Machine-learning estimates, not calculations

ML-predicted r2SCAN+rVV10 predicts that the body-centered cubic Nb(100)/rhombohedral GeTe(11-20) interface (remark: this method failed a lab check: work of separation) has a work of separation of 3.2 J/m².
ML-predicted r2SCAN+rVV10 predicts that the cubic ZrMo2(110)/orthorhombic In4Te3(010) interface (remark: this method failed a lab check: work of separation) has a work of separation of 1.95 J/m².
ML-predicted r2SCAN+rVV10 gives the rhombohedral BaGeF6(11-20)/tetragonal CaO2(001) interface a work of separation of 0.51 J/m².
ML-predicted r2SCAN+rVV10 predicts that the cubic NdB6(111)/orthorhombic Ag3Sn(100) interface has a work of separation of 1.33 J/m².
ML-predicted r2SCAN+rVV10 gives Hf(0001) on top of CuAl2-structured Ta2B(101) (remark: this method has passed no lab check, and failed one on pairs that react) a work of separation of 4.55 J/m².
ML-predicted r2SCAN+rVV10 gives the hexagonal Nb3Se4(11-20)/cubic BeS(111)A interface (remark: this method failed a lab check: work of separation) a work of separation of 0.54 J/m².
ML-predicted r2SCAN+rVV10 gives the m-LaVO4(001)/SiO2(100) [I-42d] interface a work of separation of 1.87 J/m².
ML-predicted r2SCAN+rVV10 gives the tetragonal La2Pd2O5(100)/cubic TlBr(110) interface a work of separation of 0.8 J/m².
ML-predicted r2SCAN+rVV10 gives Pnma Pt2Ge3(001) on Pmmn TaNi3(001) a work of separation of 3.36 J/m².
ML-predicted r2SCAN+rVV10 gives P-43m Cu3TaSe4(110) on Pbca PdS2(001) a work of separation of 0.45 J/m².
ML-predicted r2SCAN+rVV10 gives the cubic KBr(100)/orthorhombic As2SO6(001) interface a work of separation of 0.26 J/m².
ML-predicted r2SCAN+rVV10 gives the D03-ordered Fe3Al(100)/orthorhombic PtGe(001) interface a work of separation of 3.44 J/m².
ML-predicted r2SCAN+rVV10 predicts that the tetragonal ZnP2(001)/cubic CsHgF3(100) interface has a work of separation of 1.24 J/m².
ML-predicted r2SCAN+rVV10 predicts that the tetragonal FePt(101)/tetragonal CaO2(001) interface (remark: this method failed a lab check: work of separation) has a work of separation of 3.72 J/m².
ML-predicted r2SCAN+rVV10 predicts that Pm-3n Nb3Pt(110) on Cmcm TlI(001) (remark: this method failed a lab check: work of separation) has a work of separation of 1.45 J/m².
ML-predicted r2SCAN+rVV10 predicts that the orthorhombic ZnCl2(110)/tetragonal CsAgO(100) interface has a work of separation of 0.88 J/m².